Learned estimates of DFT results for real and hypothetical materials.

Formula & Functional & Remark & Result \\
\hline
non-crystalline Si-Al-La-O (cation ratio Si:Al:La = 50:38:12) & ML-r2SCAN meta-GGA & a learned potential made the glass & estimated gap with tail states 4.29 eV \\
amorphous Sb73Y27 oxide & ML-HSE06 hybrid DFT & a learned potential made the glass & estimated gap with tail states 3.79 eV \\
non-crystalline Si$_{25.5}$Mg$_{15.6}$O$_{43.6}$N$_{15.3}$ & ML-HSE06 hybrid DFT & a learned potential made the glass & estimated gap with tail states 4.38 eV \\
non-crystalline germanium-arsenic-sulfur (16 at.% Ge, 15 at.% As and 69 at.% S) & ML-r²SCAN+D3 & a learned potential made the glass & estimated gap without tail states 2.38 eV \\
non-crystalline Si-Mg-O (cation ratio Si:Mg = 75:25) & ML-r2SCAN meta-GGA & a learned potential made the glass & estimated gap with tail states 4.46 eV \\
amorphous Si77Mg23 oxynitride with 21% N & ML-HSE06 hybrid DFT & a learned potential made the glass & estimated gap with tail states 4.63 eV \\
amorphous Ga17Sb22S61 & ML-HSE06 hybrid DFT & a learned potential made the glass & estimated gap without tail states 2.31 eV \\
non-crystalline Al/La-doped SiO$_{2}$ (13 cation % Al and 10 cation % La) & ML-HSE06 hybrid DFT & a learned potential made the glass & estimated gap with tail states 5.80 eV \\
amorphous As44S56 & ML-r²SCAN+D3 & a learned potential made the glass & estimated gap without tail states 2.04 eV \\
non-crystalline gallium-arsenic-sulfur (5 at.% Ga, 63 at.% As and 32 at.% S) & ML-r²SCAN+D3 & a learned potential made the glass & estimated gap without tail states 1.49 eV \\
non-crystalline silicon-arsenic-selenium (11 at.% Si, 28 at.% As and 61 at.% Se) & ML-r²SCAN+D3 & a learned potential made the glass & estimated gap without tail states 1.91 eV \\
non-crystalline La$_{13.9}$Al$_{11.9}$Si$_{11.5}$Y$_{2.4}$O$_{50}$N$_{10.2}$ & ML-HSE06 hybrid DFT & a learned potential made the glass & estimated gap with tail states 4.39 eV \\
non-crystalline gallium-germanium-tellurium-sulfur (16 at.% Ga, 10 at.% Ge, 29 at.% Te and 45 at.% S) & ML-HSE06 hybrid DFT & a learned potential made the glass & estimated gap without tail states 1.71 eV \\
amorphous Ge82Ti18 oxynitride with 11% N & ML-r2SCAN meta-GGA & a learned potential made the glass & estimated gap with tail states 2.80 eV \\
amorphous As54Mg46 oxide & ML-r2SCAN meta-GGA & a learned potential made the glass & estimated gap with tail states 3.44 eV \\
non-crystalline Al-doped GeO$_{2}$ (21 cation % Al) & ML-r2SCAN meta-GGA & a learned potential made the glass & estimated gap with tail states 3.64 eV \\